# Machine-learning estimates for real and hypothetical materials (not calculations)

- SCuO4 in I41/amd, sulfur-on-copper antisite defect (S_Cu), in the growth regime where the defect forms most readily: ML-r²SCAN with HSE06 band edges (remark: further charges may be stable) formation energy E_f of the defect with charge +2 for a Fermi level at the top of the valence band -0.43 eV
- CdBeS2 in I-42d, cadmium interstitial (Cd_i), in the growth regime where the defect forms most readily: ML-r²SCAN+rVV10 with HSE06 band edges (remark: further charges may be stable) formation energy E_f of the defect with charge +2 for a Fermi level at the top of the valence band -0.69 eV
- CdTe (cadmium(II) telluride) in P63mc, tellurium interstitial (Te_i), in the growth regime where the defect forms most readily: ML-r²SCAN+rVV10 with HSE06 band edges (remark: further charges may be stable) formation energy E_f of the defect with charge +2 for a Fermi level at the top of the valence band 1.22 eV
- Mg4Si2O7F2 in P21/c, oxygen interstitial (O_i), in the growth regime where the defect forms most readily: ML-r²SCAN with HSE06 band edges (remark: further charges may be stable) formation energy E_f of the defect with charge +2 for a Fermi level at the top of the valence band 2.22 eV
- BaMoO4 in P21/c, interstitial Mo, in the growth that favours it most: ML-r²SCAN with HSE06 band edges (remark: further charges may be stable) formation energy E_f of the defect with charge +2 for a Fermi level at the top of the valence band -3.51 eV
- LaAsS3 in Pnma, neodymium substituting for lanthanum (Nd_La), in the growth regime where the defect forms most readily: ML-r²SCAN+rVV10 with HSE06 band edges (remark: further charges may be stable) formation energy E_f of the defect with charge +2 for a Fermi level at the top of the valence band 0.61 eV
- Hg3Zn5Se8 in Pm, mercury vacancy defect (Vac_Hg), in the growth regime where the defect forms most readily: ML-r²SCAN+rVV10 with HSE06 band edges (remark: further charges may be stable) formation energy E_f of the defect with charge +2 for a Fermi level at the top of the valence band 1.61 eV
- KPO3 (potassium metaphosphate) in P21/c, carbon substituting for oxygen (C_O), in the growth regime where the defect forms most readily: ML-r²SCAN with HSE06 band edges (remark: further charges may be stable) formation energy E_f of the defect with charge +2 for a Fermi level at the top of the valence band 0.08 eV
- double perovskite Cs2NaErCl6, oxygen substituting for chlorine (O_Cl), in the growth regime where the defect forms most readily: ML-r²SCAN+rVV10 with HSE06 band edges (remark: further charges may be stable) formation energy E_f of the defect with charge +2 for a Fermi level at the top of the valence band 0.68 eV
- CdSrS2 in Pna21, cadmium interstitial (Cd_i), in the growth regime where the defect forms most readily: ML-r²SCAN with HSE06 band edges (remark: further charges may be stable) formation energy E_f of the defect with charge +2 for a Fermi level at the top of the valence band -2.23 eV
- BaTiN2 in P4/nmm, nitrogen interstitial (N_i), in the growth regime where the defect forms most readily: ML-r²SCAN with HSE06 band edges (remark: further charges may be stable) formation energy E_f of the defect with charge +2 for a Fermi level at the top of the valence band 1.36 eV
- BeGeO3 in R-3, Be vacancy, in the growth that favours it most: ML-r²SCAN with HSE06 band edges (remark: further charges may be stable) formation energy E_f of the defect with charge +2 for a Fermi level at the top of the valence band 2.14 eV
- FeF3 (iron trifluoride) in P4/nmm, iron interstitial (Fe_i), in the growth regime where the defect forms most readily: ML-r²SCAN with HSE06 band edges (remark: further charges may be stable) formation energy E_f of the defect with charge +2 for a Fermi level at the top of the valence band -4.45 eV
- Y2TeO6 in P212121, Y vacancy, in the growth that favours it most: ML-r²SCAN with HSE06 band edges (remark: further charges may be stable) formation energy E_f of the defect with charge +2 for a Fermi level at the top of the valence band 3.07 eV
- Bi2CdO4 in C2/m, oxygen vacancy defect (Vac_O), in the growth regime where the defect forms most readily: ML-r²SCAN with HSE06 band edges (remark: further charges may be stable) formation energy E_f of the defect with charge +2 for a Fermi level at the top of the valence band -3.08 eV
- NdMoO4Br in P-1, selenium substituting for bromine (Se_Br), in the growth regime where the defect forms most readily: ML-r²SCAN with HSE06 band edges (remark: further charges may be stable) formation energy E_f of the defect with charge +2 for a Fermi level at the top of the valence band 0.09 eV
- La4Hf3O12 in P-1, N on O's site, in the growth that favours it most: ML-r²SCAN with HSE06 band edges (remark: further charges may be stable) formation energy E_f of the defect with charge +2 for a Fermi level at the top of the valence band -1.78 eV
- SnO2 in I41/amd, Ni on Sn's site, in the growth that favours it most: ML-r²SCAN with HSE06 band edges (remark: further charges may be stable) formation energy E_f of the defect with charge +2 for a Fermi level at the top of the valence band 1.20 eV
- cubic lutetium(III) oxide, oxygen vacancy defect (Vac_O), in the growth regime where the defect forms most readily: ML-r²SCAN with HSE06 band edges (remark: further charges may be stable) formation energy E_f of the defect with charge +2 for a Fermi level at the top of the valence band -6.17 eV
- MgZn7Te8 in F-43m, tellurium-on-zinc antisite defect (Te_Zn), in the growth regime where the defect forms most readily: ML-r²SCAN with HSE06 band edges (remark: further charges may be stable) formation energy E_f of the defect with charge +2 for a Fermi level at the top of the valence band 1.06 eV
- FeAs2 in Pnnm, P on As's site, in the growth that favours it most: ML-r²SCAN with HSE06 band edges (remark: further charges may be stable) formation energy E_f of the defect with charge +2 for a Fermi level at the top of the valence band 0.06 eV
- BaSe in Fm-3m, As on Se's site, in the growth that favours it most: ML-r²SCAN+rVV10 with HSE06 band edges (remark: further charges may be stable) formation energy E_f of the defect with charge +2 for a Fermi level at the top of the valence band 0.35 eV
- GaAl3P4 in P-6c2, P on Al's site, in the growth that favours it most: ML-r²SCAN+rVV10 with HSE06 band edges (remark: further charges may be stable) formation energy E_f of the defect with charge +2 for a Fermi level at the top of the valence band -0.58 eV
- C7H11NO5 in P-1, hydrogen vacancy defect (Vac_H), in the growth regime where the defect forms most readily: ML-r²SCAN with HSE06 band edges (remark: further charges may be stable) formation energy E_f of the defect with charge +2 for a Fermi level at the top of the valence band 0.22 eV